Values estimated by a neural network for possibly hypothetical materials (not first-principles results).

[ML-r2SCAN] ScTiW₂C₄ (space group P3̄m1, No. 164), V_Ti×, under titanium-rich conditions: formation energy = 5.39 eV
[ML-r2SCAN] ThW₆Se₈ (space group R3̄, No. 148), V_Se×, under selenium-rich conditions: formation energy = 3.29 eV
[ML-r2SCAN] MnFeOSe (space group P2₁/c, No. 14), V_Mn×, under manganese-rich conditions: formation energy = 1.48 eV
[ML-r2SCAN] TbNi₁₂B₆ (space group R3̄m, No. 166), V_Tb×, under terbium-rich conditions: formation energy = 4.64 eV
[ML-r2SCAN+U] Ir2V4O13 (space group P21/c), neutral O vacancy, O-rich: formation energy = 3.29 eV
[ML-HSE06] C18H32N8O2 (space group P-1), neutral O vacancy, O-rich: formation energy = 3.08 eV
[ML-r2SCAN] Cu₄GeP₈ (space group I4₁/a, No. 88), V_Cu×, under copper-rich conditions: formation energy = 1.09 eV
[ML-r2SCAN] BaSn(VO₄)₂ (space group C2/m, No. 12), Vac_O×, under oxygen-rich conditions: formation energy = 4.25 eV
[ML-r2SCAN] Ra3Nb2O8 (space group R-3m), neutral O vacancy, O-rich: formation energy = 5.85 eV
[ML-r2SCAN+U] magnesium ferrite (space group I4₁/a, No. 88), V_O×, under oxygen-rich conditions: formation energy = 4.43 eV
[ML-r2SCAN] Gd₂MgO₄ (space group C2/m, No. 12), V_Mg×, under magnesium-rich conditions: formation energy = 7.87 eV
[ML-r2SCAN] CsCl-type RhZn, V_Rh×, under rhodium-rich conditions: formation energy = 1.14 eV
[ML-r2SCAN] Y5W2O12 (space group C2/m), neutral O vacancy, O-rich: formation energy = 5.65 eV
[ML-r2SCAN] Sc2Al5Sn3P7 (space group Cc), neutral Al vacancy, Al-rich: formation energy = 1.96 eV
[ML-r2SCAN] ZrTh₂N₄ (space group R3̄m, No. 166), V_N×, under nitrogen-rich conditions: formation energy = 2.99 eV
[ML-r2SCAN] Ca₃Ti₃Ge₂O₁₃ (space group C2/c, No. 15), V_O×, under oxygen-rich conditions: formation energy = 3.75 eV
[ML-r2SCAN] PdNi₂ (space group Immm, No. 71), V_Ni×, under nickel-rich conditions: formation energy = 1.12 eV
[ML-r2SCAN] La₅FeAg₂ (space group Pbam, No. 55), V_La×, under lanthanum-rich conditions: formation energy = 1.39 eV
[ML-r2SCAN] AgZnGaTe₃ (space group Cm, No. 8), V_Ag×, under silver-rich conditions: formation energy = 0.19 eV
[ML-r2SCAN] InFe₃O₆ (space group P1̄, No. 2), V_O×, under oxygen-rich conditions: formation energy = 3.71 eV
[ML-r2SCAN+U] Fe₂AlCrO₆ (space group Pna2₁, No. 33), V_O×, under oxygen-rich conditions: formation energy = 4.47 eV
[ML-r2SCAN] V₃In (space group I4̄2m, No. 121), Vac_V×, under vanadium-rich conditions: formation energy = 1.65 eV
[ML-r2SCAN+U] Sn3O5 (space group P2/c), neutral Sn vacancy, Sn-rich: formation energy = 4.32 eV
[ML-r2SCAN+U] Ba₂MnMgO₅ (space group Ima2, No. 46), V_Ba×, under barium-rich conditions: formation energy = 8.70 eV
[ML-r2SCAN] Pt₉Al₂Sb (space group P4/mmm, No. 123), V_Sb×, under antimony-rich conditions: formation energy = 1.48 eV
[ML-r2SCAN+rVV10] ordered GaSb₀.₅P₀.₅ (space group I4̄2d, No. 122), V_P×, under phosphorus-rich conditions: formation energy = 3.50 eV
[ML-r2SCAN] Mg₁₄AlSb (space group Amm2, No. 38), V_Mg×, under magnesium-rich conditions: formation energy = 0.32 eV
[ML-r2SCAN] LaPt2In (space group P63/mmc), neutral Pt vacancy, Pt-rich: formation energy = 1.32 eV
[ML-r2SCAN] tungsten digermanide (space group I4/mmm, No. 139), V_Ge×, under germanium-rich conditions: formation energy = 1.23 eV
[ML-r2SCAN] SrPb2CdO6 (space group R3), neutral O vacancy, O-rich: formation energy = 1.71 eV
[ML-r2SCAN] MgMnIr₂ (space group Fm3̄m, No. 225), V_Mn×, under manganese-rich conditions: formation energy = 3.15 eV
[ML-r2SCAN] V₄Fe₄Sn₇ (space group I4/mmm, No. 139), Vac_Fe×, under iron-rich conditions: formation energy = 0.43 eV